Surrogate-model predictions

Formula; Functional; Remark; Result
SiC(111)A [F-43m]/A-Nd₂O₃(0001); surrogate r2SCAN+rVV10; -; ideal work of separation (W_sep) 2.4 J m-2
Sr(111)/LaOBr(001) interface; surrogate r2SCAN+rVV10; this method failed a lab check: a work of adhesion's change between two substrates; separation work 0.4 J m-2
I4/mcm Hf2Si(001) on Fmmm Rb2P3(001); surrogate r2SCAN+rVV10; this method failed a lab check: work of separation; ideal work of separation (W_sep) 0.5 J m-2
TiN(001) on ZrSiO4(101) (zircon structure); surrogate r2SCAN+rVV10; this method failed a lab check: a work of adhesion's change between two substrates; separation work 1.3 J m-2